Estimates, from a fitted model

Columns: ML-estimated T_m [kelvins]; ML-estimated thermal conductivity κ [W m⁻¹ K⁻¹]; ML-estimated Debye temperature [K]; ML-estimated Young's modulus [GPa]; ML-estimated bulk modulus [GPa]
SrSi₃, 1228 10.3 414 97 60
SrHgC₂N₄, 1041 2.28 237 48.7 53
RuW (P4/mmm), 2713 47.6 395 357 311
EuBi₃, 988 9.7 124 42.7 43.4
Ge₇Ni₃, 958 34.4 341 138 124
Ca₂Cu₃O₅, 1537 5.4 390 126 90
FeRu₃Br₁₁, 606 1.01 142 24.8 16.4
Ta₄W, 3016 45.8 275 220 215
F2, 78.0 2.33 157 8.9 4.01
LaTl₆Cu₃S₉I₅, 816 0.494 153 31.2 26.8
CeTl₈O₆, 946 0.98 137 35.1 29.8
K₃Zn₂InCl₁₀, 653 0.69 182 19.9 16.3
Ag₅KSe₃, 1079 0.250 160 34.7 42.2
NdSn2Pt2, 1725 18.1 191 84 119
Cs₃PrBr₆, 1035 0.462 115 15.7 13.2
FePtGe, 1179 5.0 237 125 170
K₃FeBr₆, 732 1.01 147 16.8 15.3
Ag8CeO6, 1176 0.94 196 53 89
Nb2Cl5, 927 2.40 245 47.5 30.3
Ba₂Ce₂Eu₆O₁₅, 2283 2.76 349 145 123
Ti₀.₈Mn₂.₂, 1574 11.4 441 191 124
CdFe₂I₆Br₂, 628 0.64 116 18.1 14.4
Cd₂OsSe₆, 1065 1.75 195 55 55
CdFe₃I₁₁, 661 0.71 120 19.3 14.4
Se₀.₇₂Te₀.₂₈, 594 1.34 159 34.6 17.5
PtBr4, 510 1.39 126 22.4 16.3
RbTe₃Cl₁₃, 479 0.498 147 15.5 11.1
GeHgK₂Se₄, 941 0.62 163 28.3 21.4
Cl6K2Si, 703 0.93 198 17.9 14.3
NiLuFe, 1413 13.1 272 127 113
Sc₂Rh₇, 1943 38.7 383 241 200
Cl₁₅CoFe₂TlZr₂, 731 0.75 188 24.8 18.5